{"compound": "cubic NaBr(100) with a tetragonal Ir3Si(110) overlayer, coincidence cell 2", "method": "ML-r²SCAN+rVV10 with HSE06 band edges", "remark": "this method failed a lab check", "n-SBH [eV]": 2.1}
{"compound": "(SiO2)0.817(Ta2O5)0.183 glass", "method": "an ML model of a learned potential", "mass density [g/cm³]": 3.7}
{"compound": "Li4NF", "space_group": "I41/a", "method": "ML-r2SCAN", "hole effective mass [mₑ]": 4}
{"compound": "I4/m Nb5Se4(100) on R-3m RbHoS2(0001)", "method": "ML-r²SCAN+rVV10 with HSE06 band edges", "remark": "this method failed a lab check; 4f levels left out", "n-SBH [eV]": 2.9}
{"compound": "barium thallium arsenide BaTl2As2", "space_group": "P2/m", "system": "(100) facet", "method": "ML-r2SCAN", "specific surface energy [J/m^2]": 0.3}
{"compound": "(B2O3)0.429(SnO2)0.571 glass", "method": "ML-r²SCAN+rVV10", "remark": "a learned potential made the glass", "mass density [g/cm³]": 4.1}
{"compound": "zirconium", "space_group": "P63/mmc", "system": "Ga as a dilute alloying solute", "method": "ML-r2SCAN", "E_sol relative to the pure solute element [eV]": -0.9}
{"compound": "indium titanium nitride In3Ti2N5", "space_group": "I4/mmm", "method": "ML-r2SCAN", "plasma frequency [eV]": 3.8}
{"compound": "cubic AuZn(110)/orthorhombic InS(100) stack, coincidence cell 2", "method": "ML-r²SCAN+rVV10", "remark": "this method failed a lab check", "work of separation [J/m^2]": 0.8}
{"compound": "Ni4B3/GaN(0001) interface", "method": "ML-r²SCAN with HSE06 band edges", "remark": "this method failed a lab check", "n-SBH [eV]": 1.3}
{"compound": "Ga27Ge34Se25S14 glass", "method": "ML-r²SCAN+D3", "remark": "a learned potential made the glass", "formation energy E_f [eV atom⁻¹]": -0.3}
{"compound": "Re(0001)/scheelite-structured CaMoO4(112) stack", "method": "ML-r²SCAN+rVV10 with HSE06 band edges", "n-SBH [eV]": 0.7}
{"compound": "strontium zirconium oxide Sr3ZrO5", "space_group": "Immm", "method": "ML-r2SCAN", "high-frequency dielectric constant ε∞ (r2SCAN)": 3.7}
{"compound": "cerium zirconium nitride CeZr2N4", "space_group": "Cmcm", "method": "ML-r2SCAN", "plasma frequency [eV]": 0.8}
{"compound": "InSiO3", "space_group": "P-31m", "system": "substitutional Cl on the O site", "method": "ML-r²SCAN with HSE06 band edges", "remark": "further charges may be stable", "donor level (0/+1) above Ev [eV]": 3.6}
{"compound": "CuZn(110)–monolayer Bi2Se3 interface", "method": "ML-r²SCAN+rVV10", "work of adhesion W_adh for rigid separation [J/m^2]": 1.0}
{"compound": "Sr8B7O2N11S4", "space_group": "C2", "method": "ML-r²SCAN+rVV10", "CBM effective mass [mₑ]": 1.8}
{"compound": "Au(111)–monolayer TiS3 interface", "method": "ML-r²SCAN+rVV10 with HSE06 band edges", "remark": "this method failed a lab check", "n-SBH [eV]": 0.3}
{"compound": "cesium calcium cadmium sulfide Cs2CaCd3S5", "space_group": "P-1", "method": "ML-r2SCAN", "formation energy from the elements [eV atom⁻¹]": -1.3}
{"compound": "potassium zinc oxide KZn2O2", "space_group": "P-3", "system": "(0001) facet", "method": "ML-r2SCAN", "work function [eV]": 2.0}
{"compound": "MoSe3 bilayer", "method": "ML-r²SCAN+rVV10", "remark": "this method failed a lab check", "work of separation [J/m^2]": 0.34}
{"compound": "(101)-oriented C8H10N4 surface", "space_group": "P21/c", "method": "ML-r2SCAN", "valence band maximum below the vacuum level [eV]": 5.5}
{"compound": "K2GeI3Cl", "space_group": "Immm", "method": "ML-r²SCAN+rVV10", "hole effective mass [mₑ]": 0.15}
{"compound": "Zn7In2As4PbAu4", "space_group": "P-3m1", "method": "ML-r²SCAN+rVV10", "G-modulus [GPa]": 22}
{"compound": "hafnium titanium vanadium sulfide Hf2TiVS2", "space_group": "P4mm", "method": "ML-r²SCAN+D4", "bulk modulus K [GPa]": 121}
{"compound": "orthorhombic Cu2GeTe3(010)/tetragonal Si3Ge(110) [diamond structure (100)] stack", "method": "ML-r²SCAN+rVV10", "remark": "this method failed a lab check", "work of separation [J/m^2]": 1.4}
{"compound": "KCuMnS2", "space_group": "I-4m2", "system": "Mn migration by the vacancy mechanism, charge: 2, path: the easiest", "method": "ML-r²SCAN+rVV10 on a learned potential's paths", "activation barrier for hopping [eV]": 1.0}
{"compound": "GdB6/Ge(001) interface", "method": "ML-r²SCAN with HSE06 band edges", "remark": "this method failed a lab check; 4f levels left out", "n-SBH [eV]": 0.4}
{"compound": "ScAl3As2P2", "space_group": "P-1", "system": "(100) surface", "method": "ML-r²SCAN+rVV10", "valence band maximum below the vacuum level [eV]": 5.6}
{"compound": "La12Mg15FeCoGe20", "space_group": "R3m", "method": "ML-r2SCAN", "formation energy from the elements [eV atom⁻¹]": -0.6}
{"compound": "Tl2Ag2USe4", "space_group": "C2/m", "method": "ML-r²SCAN+rVV10", "G-modulus [GPa]": 15}
{"compound": "As34Sb31Te35 glass", "method": "ML-r²SCAN with HSE06's shift", "remark": "a learned potential made the glass; this method failed a lab check", "predicted Eg (Tauc) [eV]": 0.5}